Estimated by a model fitted to DFT

Crystal & Functional & Remark & Work of separation [J/m^2] \\
\hline
HfMo2(110)/Ti5Te4(100) junction & ML-predicted r2SCAN+rVV10 & - & 2.15 \\
Pmc21 ScAlN2(110) [wurtzite (10-10)] on P3221 SiO2(10-11) & ML-predicted r2SCAN+rVV10 & - & 2.67 \\
K(110) on TiO2(001) (brookite structure) & ML-predicted r2SCAN+rVV10 & this method failed a lab check: a work of adhesion's change between two substrates & 1.01 \\
Y4C5(010)/Sb(01-15) junction & ML-predicted r2SCAN+rVV10 & - & 1.36 \\
P42/mnm IrO2(110) on Pbcn FeAl3Si2(001) & ML-predicted r2SCAN+rVV10 & - & 4.09 \\
NbRuSb(100)/SiC(100) (F-43m) junction & ML-predicted r2SCAN+rVV10 & - & 4.3 \\
PdP2O6(010)/cubic SrZrO3(100) junction & ML-predicted r2SCAN+rVV10 & - & 0.96 \\
ScSi(001)/KMgF3(100) junction & ML-predicted r2SCAN+rVV10 & this method failed a lab check: work of separation & 0.61 \\
Y2BiO2(001)/VTc(100) junction & ML-predicted r2SCAN+rVV10 & - & 2.84 \\
Nb3B2(100)/MnPt(001) junction & ML-predicted r2SCAN+rVV10 & - & 4.59 \\
P63/mmc Ho(10-11) on Fm-3m La(111) & ML-predicted r2SCAN+rVV10 & - & 1.96 \\
Mo5Ge3(110)/Nb(110) junction & ML-predicted r2SCAN+rVV10 & - & 4.22 \\
P4/mmm FePt(101) on Cmce Bi2TeO6(010) & ML-predicted r2SCAN+rVV10 & this method failed a lab check: work of separation & 1.39 \\
HgCdTe2(001) [zincblende (100)]/KO(010) junction & ML-predicted r2SCAN+rVV10 & - & 0.51 \\
Fm-3m Ir(110) on I41/amd YSi2(001) & ML-predicted r2SCAN+rVV10 & - & 5.23 \\
ZnSnP2(110)/SrCN2(11-20) junction & ML-predicted r2SCAN+rVV10 & - & 0.81 \\
MoB2(10−14) with a Sb(0001) overlayer & ML-predicted r2SCAN+rVV10 & this method has passed no lab check, and failed one on pairs that react & 1.19 \\
tetragonal zirconia-structured ZrO2(101) with a CuZn(110) overlayer & ML-predicted r2SCAN+rVV10 & this method failed a lab check: a work of adhesion's change between two substrates & 0.73 \\
Co2Si(101)/Cs(110) junction & ML-predicted r2SCAN+rVV10 & - & 1.09 \\
InTe(100)/Ag2BaGeS4(001) junction & ML-predicted r2SCAN+rVV10 & this method failed a lab check: work of separation & 0.39 \\
P63/mmc Tc(0001) on F-43m ZnS(110) & ML-predicted r2SCAN+rVV10 & this method failed a lab check: work of separation & 1.88 \\
Li(110) on Ni2B(112) (CuAl2 structure) & ML-predicted r2SCAN+rVV10 & this method has passed no lab check, and failed one on pairs that react & 2.78 \\
P63/mmc Ti2AlN(0001) on Pm-3m Ti3AlN(110) & ML-predicted r2SCAN+rVV10 & - & 4.04 \\
Cu(100)/CdBr2(0001) junction & ML-predicted r2SCAN+rVV10 & this method failed a lab check: work of separation & 0.37 \\
Ir(100)/PtAs2(100) junction & ML-predicted r2SCAN+rVV10 & this method failed a lab check: work of separation & 3.43 \\
GdVO4(100)/Cs2PbCl6(111) junction & ML-predicted r2SCAN+rVV10 & - & 0.54 \\
Fd-3m YPt2(100) on Pm-3m YbHg(110) & ML-predicted r2SCAN+rVV10 & - & 2.69 \\
I4/mcm RbN3(001) on Pa-3 PtAs2(100) & ML-predicted r2SCAN+rVV10 & - & 0.59 \\
Ti2O3(01-12)/ScB2(11-20) junction & ML-predicted r2SCAN+rVV10 & - & 2.26 \\
AuSn(0001)/Ta2C(0001) junction & ML-predicted r2SCAN+rVV10 & - & 3.48 \\
PdGa(100)/AlN(10-10) junction & ML-predicted r2SCAN+rVV10 & this method failed a lab check: work of separation & 2.13 \\
Os(0001)/Sb2Te(0001) junction & ML-predicted r2SCAN+rVV10 & - & 2.21 \\